Estimates, from a fitted model

# ML-estimated room-temperature thermal conductivity [W/(cm K)]; ML-estimated point of fusion [K]; ML-estimated Young's modulus [GPa]; ML-estimated volume modulus [GPa]; ML-estimated Debye characteristic temperature [K]
thallium gadolinium oxide (Tl9GdO6) (I4/m, no. 87) 0.0087 951 35.6 31 139
Li2Er6Ga3O12F5 0.0259 1804 166 140 425
Cc Na2GeTe3 0.0069 768 18.4 18 147
strontium zirconium oxide (Sr2ZrO4) 0.0282 2560 172 130 487
LiGd(WO4)2 0.0303 1507 106 110 340
BaSiS3 0.0103 1361 39.1 30 238
Cd4SiAgBSe8 0.0059 1111 45.1 46 189
RbCaCl3 0.0156 1032 31.2 24 230